In place of calculations or measurements, all entries below give a machine-learned model's estimate of what the named method would yield. Some random noise has been added.

For a system consisting of an overlayer of Cu(111) on N-terminated tungsten carbide-type TaN(10-12) with 9.7 atoms/nm² of F at the buried interface (remark: not checked against measurements), the estimated DFT-r2SCAN impurity-modified work of separation is 0.08 J/m2.
Q: What is the estimated DFT-r2SCAN work of separation after relaxation for the Bi(0001)/Al-terminated V2AlC(0001) interface after the addition of 4.4 Cr atoms per square nanometre (remark: not checked against measurements)? A: 1.3 J/m2.
For reference, the estimated DFT-r2SCAN work of separation (relaxed, with the impurity staying on whichever surface gives the lower energy) for Cr(110) on Ta2C(0001) with H at a dose of 4.4e14 cm^-2 between them (remark: not checked against measurements) is 5.05 J/m2.
In the case of Os(0001) on tetragonal zirconia-type ZrO2(101) with S at a coverage of 3/4 ML between them (remark: not checked against measurements), the film-substrate work of separation (including relaxation, with the impurity remaining on the surface where it is more stable) from estimated DFT-r2SCAN is 0.1 J/m2.
For a system consisting of CuPd(110) on VN(001) with 3/4 ML of O between them (remark: this method has passed no lab check, and failed one on pairs that react), the estimated r2SCAN+rVV10 relaxed film-substrate work of separation is 0.8 J/m2.
Note that the estimated DFT-r2SCAN relaxed separation work for the interface between Cu(001) and C-terminated WC(0001) containing a sheet density of 4.9e14 H atoms per cm² (remark: not checked against measurements) is 3.1 J/m2.
In the case of the Au(001)/baddeleyite-type HfO2(111) boundary decorated with C at a dose of 8.2e14 cm^-2 (remark: not checked against measurements), the relaxed interfacial work of separation from estimated DFT-r2SCAN is 0.7 J/m2.
Method: estimated r2SCAN+rVV10; property: relaxed work of adhesion; structure: a film of Sn(100) on Pd2Si(10-11) with B at an areal density of 5.5 nm^-2 at the interface (remark: this method has passed no lab check, and failed one on pairs that react); value: 1.3 J/m2.
Using estimated DFT-r2SCAN, we find that the film-substrate work of separation (including relaxation, with the impurity remaining on the surface where it is more stable) for TiN(001) on MgO(110) with F impurities at 5.4e14 cm⁻² where the two meet (remark: not checked against measurements) is 1.2 J/m2.
Estimated DFT-r2SCAN relaxed adhesion energy (work per area to split the interface, minimized over which surface keeps the impurity) for the Co(0001)/ThO2(111) interface after the addition of F at 2.1 atoms per nm² (remark: not checked against measurements): about 1.09 J/m2.
